Machine-learning estimates for real and hypothetical materials

With ML-r2SCAN, of the electrons alone, at long wavelengths, we obtain for orthorhombic GaDy₃O₆ [#36] a real part of the refractive index of 1.97.